Machine-learning estimates for known or invented materials (not calculations)

CaCuSe2TeY (No. 63), As(Se) defect, growth conditions giving the lowest defect formation energy by ML-r²SCAN+rVV10 with HSE06 band edges (remark: further charges may be stable) -> formation energy with the Fermi level at midgap 0.88 eV
Ag2ZnSnS4 (I-42m), interstitial Li, in the growth that favours it most by ML-r²SCAN with HSE06 band edges (remark: further charges may be stable) -> formation energy with the Fermi level at midgap 0.66 eV
BeCd3S4 (No. 215), Na(Cd) defect, growth conditions giving the lowest defect formation energy by ML-r²SCAN with HSE06 band edges (remark: further charges may be stable) -> formation energy with the Fermi level at midgap 0.46 eV
RbBe4P3 (P4/mmm), Be vacancy, in the growth that favours it most by ML-r²SCAN with HSE06 band edges (remark: further charges may be stable) -> formation energy with the Fermi level at midgap 0.89 eV
NiO (Fm-3m), C on O's site, in the growth that favours it most by ML-r²SCAN with HSE06 band edges (remark: further charges may be stable) -> formation energy with the Fermi level at midgap 4.88 eV
BiInIr2S6 (No. 11), Si(In) defect, growth conditions giving the lowest defect formation energy by ML-r²SCAN with HSE06 band edges (remark: further charges may be stable) -> formation energy with the Fermi level at midgap 0.80 eV
Ba3O9W2 (No. 15), O(i) defect, growth conditions giving the lowest defect formation energy by ML-r²SCAN with HSE06 band edges (remark: further charges may be stable) -> formation energy with the Fermi level at midgap 2.46 eV
SrHfN2 (P4/nmm), interstitial H, in the growth that favours it most by ML-r²SCAN with HSE06 band edges (remark: further charges may be stable) -> formation energy with the Fermi level at midgap 0.46 eV
cubic zinc telluride, Te(Zn) defect, growth conditions giving the lowest defect formation energy by ML-r²SCAN with HSE06 band edges (remark: further charges may be stable) -> formation energy with the Fermi level at midgap 1.95 eV
Er3CuSnS7 (P63), Rh on Sn's site, in the growth that favours it most by ML-r²SCAN with HSE06 band edges (remark: further charges may be stable) -> formation energy with the Fermi level at midgap 1.86 eV
CdHgS2 (No. 33), Rb(Cd) defect, growth conditions giving the lowest defect formation energy by ML-r²SCAN+rVV10 with HSE06 band edges (remark: further charges may be stable) -> formation energy with the Fermi level at midgap 1.81 eV
magnesium diselenite (No. 60), Li(Mg) defect, growth conditions giving the lowest defect formation energy by ML-r²SCAN with HSE06 band edges (remark: further charges may be stable) -> formation energy with the Fermi level at midgap -0.25 eV
gallium(III) sulfide (No. 21), Cl(S) defect, growth conditions giving the lowest defect formation energy by ML-r²SCAN+rVV10 with HSE06 band edges (remark: further charges may be stable) -> formation energy with the Fermi level at midgap 0.63 eV
Hf3O8Zr (No. 2), H(i) defect by an ML model of the study of a defect (r²SCAN, against HSE06's band edges) (remark: further charges may be stable) -> defect formation energy (DFE) with E_F at the center of the band gap, under defect-favoring growth conditions 1.02 eV
BaNd2Se4 (I-42d), F on Se's site by an ML model of the study of a defect (r²SCAN+rVV10, against HSE06's band edges) (remark: further charges may be stable) -> defect formation energy (DFE) with E_F at the center of the band gap, under defect-favoring growth conditions 0.18 eV
LiSe2Y (No. 166), H(i) defect by an ML model of the study of a defect (r²SCAN, against HSE06's band edges) (remark: further charges may be stable) -> defect formation energy (DFE) with E_F at the center of the band gap, under defect-favoring growth conditions 1.73 eV
lanthanum selenite (No. 62), Zr(La) defect, growth conditions giving the lowest defect formation energy by ML-r²SCAN with HSE06 band edges (remark: further charges may be stable) -> formation energy with the Fermi level at midgap 1.95 eV
N3ScW (No. 161), Mg(i) defect by an ML model of the study of a defect (r²SCAN, against HSE06's band edges) (remark: further charges may be stable) -> defect formation energy (DFE) with E_F at the center of the band gap, under defect-favoring growth conditions 0.38 eV
Al2GaSb3 (No. 9), Cr(Ga) defect, growth conditions giving the lowest defect formation energy by ML-r²SCAN+rVV10 with HSE06 band edges (remark: further charges may be stable) -> formation energy with the Fermi level at midgap 1.39 eV
GeSe (Pnma), Sn on Ge's site, in the growth that favours it most by ML-r²SCAN+rVV10 with HSE06 band edges (remark: further charges may be stable) -> formation energy with the Fermi level at midgap 0.27 eV
thulium(III) oxide (No. 164), C(O) defect, growth conditions giving the lowest defect formation energy by ML-r²SCAN with HSE06 band edges (remark: further charges may be stable) -> formation energy with the Fermi level at midgap 2.92 eV
As8Ba3Cs3Fe2P3 (No. 62), P(Cs) defect, growth conditions giving the lowest defect formation energy by ML-r²SCAN with HSE06 band edges (remark: further charges may be stable) -> formation energy with the Fermi level at midgap 1.88 eV
Tl3Mg2USe6 (C2/m), Se vacancy, in the growth that favours it most by ML-r²SCAN+rVV10 with HSE06 band edges (remark: further charges may be stable) -> formation energy with the Fermi level at midgap 1.47 eV
Br3I3PtRu (No. 146), Cl(Br) defect by an ML model of the study of a defect (r²SCAN+rVV10, against HSE06's band edges, with one trapped carrier's self-interaction removed) (remark: further charges may be stable) -> defect formation energy (DFE) with E_F at the center of the band gap, under defect-favoring growth conditions 0.05 eV